These calculated values have been blurred a little, so none is exact

compound & symmetry & case & functional & remark & result \\
\hline
HfO2 & Pca21 & Mg on Hf's site next to Si on Hf's site & approximate HSE06 & the host may rearrange around Mg_Hf–Si_Hf(0); the host may rearrange around Mg_Hf(0) & complex binding energy (Mg_{Hf}⁰ + Si_{Hf}⁰ → (Mg_{Hf}–Si_{Hf})⁰, isolated defects minus complex) 1.72 eV \\
4H-SiC & P63mc, no. 186 & B_{C}–V_{Si} complex & approximate HSE06 & B_C–v_Si(-1) can rearrange into a lower defect; B_C–v_Si can rearrange into a lower defect; v_Si can rearrange into a lower defect & complex binding energy (E_F = E_v + E_g/2, isolated defects minus complex) 0.98 eV \\
wurtzite AlN & P63mc & S on N's site next to S on N's site & approximate HSE06 & - & complex binding energy (neutral defects, isolated defects minus complex) -0.18 eV \\
ordered Hf0.5Zr0.5O2 & Pc, no. 7 & Ga_{Hf}–W_{Hf} complex, long-range-ordered alloy & approximate HSE06 & a level of Ga_Hf–W_Hf may be missing & complex binding energy (Ga_{Hf}⁻¹ + W_{Hf}⁰ → (Ga_{Hf}–W_{Hf})⁻¹, isolated defects minus complex) 0.18 eV \\
α-quartz SiO2 & - & Mg_{Si}–P_{Si} complex & approximate HSE06 & the host may rearrange around Mg_Si(0) & complex binding energy (neutral defects, isolated defects minus complex) 6.61 eV \\
GaN & - & migration of the Hf_{Ga}–V_{Ga} pair, q=-2 & approximate r2SCAN & - & E_m in the (0 0 1) plane 2.43 eV \\
Si & - & In_{Si}–Ni_{i} complex & approximate HSE06 & - & transition level ε(+1/0) measured from the VBM 0.18 eV \\
Y2O3 & Ia-3, no. 206 & migration of the manganese interstitial, bixbyite, q=+2, unpaired electrons: 5 & approximate r2SCAN & - & migration barrier in all three dimensions 0.73 eV \\
α-Al2O3 & - & C_{Al}–N_{O} complex & approximate HSE06 & - & transition level ε(0/-2) measured down from the CBM 2.72 eV \\
monoclinic ZrO2 & - & C_{O}–N_{O} complex & approximate HSE06 & C_O–N_O(+7) may not be converged; C_O(+6) may not be converged; a level of C_O–N_O may be missing & complex binding energy (Fermi level at the host's own trapped hole's level, isolated defects minus complex) -4.64 eV \\